ML-r²SCAN predicts that KNiTeO6 in P312 has a highest phonon frequency ω_max of 725 1/cm. ML-r²SCAN+rVV10 predicts that TmTiC2 in Fm-3m has a highest phonon frequency ω_max of 713 1/cm. ML-r²SCAN predicts that Mn2Hf3O8 in C2/c has a highest phonon frequency ω_max of 703 1/cm. ML-r²SCAN gives ZnAlF5 in P21/c a highest phonon frequency ω_max of 769 1/cm. ML-r²SCAN predicts that AgRuN6 in R-3 has a highest phonon frequency ω_max of 1837 1/cm. ML-r²SCAN gives In2Ru3Rh in Fm-3m a highest phonon frequency ω_max of 229 1/cm. ML-r²SCAN predicts that Y3Mg7Ru in P63/mmc has a highest phonon frequency ω_max of 285 1/cm. ML-r²SCAN+rVV10 predicts that Mg3BaSe4 in Pmn21 has a highest phonon frequency ω_max of 347 1/cm.